Learned estimates of DFT results for possibly hypothetical materials.

| compound | symmetry | case | functional | E<sub>surf</sub> [J/m²] |
|---|---|---|---|---|
| Ca3Pt7Ga2 | R-3m | (01-12) surface | ML-DFT (r2SCAN) | 1.31 |
| MnCd<sub>3</sub>Hg<sub>8</sub>Te<sub>12</sub> | P1, #1 | (101) facet | ML-r²SCAN+rVV10 | 0.32 |
| Zr2CoMgSn2 | P3m1 | (10-13) surface | ML-DFT (r2SCAN) | 1.34 |
| Be<sub>2</sub>Al | Fd-3m, #227 | (211) facet | ML-DFT (r2SCAN) | 1.71 |